Estimates for ideal, clean interfaces

At the ML-predicted r2SCAN+rVV10 level, P63/mmc C(0001) on Pm-3m LaSn3(111) shows a work of separation W_sep of 0.37 J/m2. At the ML-predicted r2SCAN+rVV10 level, P63/mmc Os(10-10) on Pm-3m Ni3Ge(111) shows a work of separation W_sep of 4.79 J/m2. At the ML-predicted r2SCAN+rVV10 level, the B13C2(0001)/TiGe2(010) interface shows a work of separation W_sep of 2.7 J/m2. At the ML-predicted r2SCAN+rVV10 level, the Y4C5(100)/GaSb(110) interface (remark: this method failed a lab check: work of separation) shows a work of separation W_sep of 1.12 J/m2. According to ML-predicted r2SCAN+rVV10, Pm-3m FeRh(100) on Fm-3m NbN(100) has a work of separation W_sep of 3.65 J/m2. According to ML-predicted r2SCAN+rVV10, I4/mcm CoSn2(100) on Pm-3m TiIr3(110) has a work of separation W_sep of 3.33 J/m2. According to ML-predicted r2SCAN+rVV10, the Cu6Sn5(100)/Na(110) interface has a work of separation W_sep of 1.24 J/m2. At the ML-predicted r2SCAN+rVV10 level, ζ-Fe2N-type Mo2C(111) with a CuPd(110) overlayer (remark: this method has passed no lab check, and failed one on pairs that react) shows a work of separation W_sep of 3.53 J/m2. According to ML-predicted r2SCAN+rVV10, the cubic GeTe(110)/CuAlSe2(101) interface has a work of separation W_sep of 0.56 J/m2. According to ML-predicted r2SCAN+rVV10, Ga-terminated 211 MAX-type Ti2GaC(0001) with a Cu(001) overlayer (remark: this method has passed no lab check, and failed one on pairs that react) has a work of separation W_sep of 3.19 J/m2. According to ML-predicted r2SCAN+rVV10, the ZrMo2(110)/Pd16S7(110) interface has a work of separation W_sep of 4.49 J/m2. According to ML-predicted r2SCAN+rVV10, Sn-terminated orthorhombic perovskite-type SrSnO3(010) with a Rh(111) overlayer (remark: this method failed a lab check: a work of adhesion's change between two substrates) has a work of separation W_sep of 2.18 J/m2.